Estimates, from a fitted model

Table. ML-estimated heat of formation [eV per atom].
CdTeWO5F2, -1.92
K4Mg3H10 (Cmce, orthorhombic), -0.35
Nd4Ga2O9, -3.27
Ta0.1Nb0.9C0.96, -0.73
NaSiNO, -1.97
MoPd3, -0.08
BOs2, -0.10
Hf3Ir (P4_2/mnm, tetragonal), -0.63
Mn2Se3O8, -1.33
Sb0.72Si1.08Bi0.24S2.96, -0.55
KPN2, -0.83
divanadium pentasulfide, -0.83
CsSbI3, -0.90
CuSi, -0.04
K3C, 0.19
Cu3F18Mo2, -2.22
BaMg3(CO3)4, -2.37
ruthenium sesquioxide, -1.00
ferric iodide, -0.30
HfAl0.71Zn2.29, -0.37
NaAlLi2CO5, -2.45
Fe6ScSn6, -0.15
BaHg3, -0.45
Y2TmBr9, -2.17
Si5Co2 (P6_3/mmc, hexagonal), -0.32
TiGaGe, -0.48
IBr3, -0.16
Br2Cl7Rb3Tl2, -1.42
Mo1.8Ho0.2O5, -2.11
PrFe2, -0.01
K2Sb2PdC2S8, -0.46
neodymium dioxide, -3.24